Machine-learning estimates, not calculations

At the ML-predicted HSE06 level, a Fe_Hf substitution next to a W_Hf substitution in monoclinic HfO2 shows a charge-neutral pair binding energy of 2.9 eV.